Machine-learning estimates, not calculations

{"compound": "film of CoAl(110) (Pm-3m) on CuInSe₂(110) (I-42d)", "method": "ML-r2SCAN+rVV10", "remark": "this method failed a lab check: work of separation", "separation work [J m⁻²]": 1.74}
{"compound": "film of Ag₂F(01-11) (P-3m1) on ScNiSb(110) (F-43m)", "method": "ML-r2SCAN+rVV10", "remark": "this method failed a lab check: work of separation", "separation work [J m⁻²]": 2.37}
{"compound": "P63/mmc K3P(0001) on Pnnm FeP2(010)", "method": "ML-r2SCAN+rVV10", "separation work [J m⁻²]": 0.78}
{"compound": "Fm-3m Pt(111) on Pnma SrV2O6(001)", "method": "ML-r2SCAN+rVV10", "remark": "this method failed a lab check: work of separation", "separation work [J m⁻²]": 1}
{"compound": "film of ZrSi(001) (Cmcm) on Te₂O₅(001) (P2₁)", "method": "ML-r2SCAN+rVV10", "remark": "this method failed a lab check: work of separation", "separation work [J m⁻²]": 2.22}
{"compound": "film of RbH(100) (Fm-3m) on InSe(0001) (P6₃/mmc)", "method": "ML-r2SCAN+rVV10", "separation work [J m⁻²]": 0.24}
{"compound": "film of VB₂(10-12) (P6/mmm) on GeSe(100) (Pnma)", "method": "ML-r2SCAN+rVV10", "remark": "this method failed a lab check: work of separation", "separation work [J m⁻²]": 2.02}
{"compound": "P6/mmm LaCu2(0001) on P63/mmc LaSeF(10-12)", "method": "ML-r2SCAN+rVV10", "remark": "this method failed a lab check: work of separation", "separation work [J m⁻²]": 1.26}
{"compound": "film of RbCl(100) (Fm-3m) on GaP(110) (F-43m)", "method": "ML-r2SCAN+rVV10", "separation work [J m⁻²]": 0.25}
{"compound": "film of NaInSe₂(10-11) (R-3m) on Ge(100) (Fd-3m)", "method": "ML-r2SCAN+rVV10", "separation work [J m⁻²]": 0.93}
{"compound": "Fm-3m BaS(100) on P42/mnm CoF2(100)", "method": "ML-r2SCAN+rVV10", "separation work [J m⁻²]": 0.86}
{"compound": "P63/mcm Y5Ge3(10-10) on P63/mmc Zr(0001)", "method": "ML-r2SCAN+rVV10", "separation work [J m⁻²]": 2.92}
{"compound": "Pmn21 Cu2ZnSiS4(010) on P63/m Si3N4(10-10)", "method": "ML-r2SCAN+rVV10", "separation work [J m⁻²]": 1.21}
{"compound": "film of Sn(110) (I4₁/amd) on NbP(001) (I4₁md)", "method": "ML-r2SCAN+rVV10", "separation work [J m⁻²]": 2.98}
{"compound": "film of Re(10-10) (P6₃/mmc) on Nb₂₁S₈(110) (I4/m)", "method": "ML-r2SCAN+rVV10", "separation work [J m⁻²]": 4.57}
{"compound": "film of TiRu(110) (Pm-3m) on RbLaS₂(0001) (R-3m)", "method": "ML-r2SCAN+rVV10", "remark": "this method failed a lab check: work of separation", "separation work [J m⁻²]": 0.35}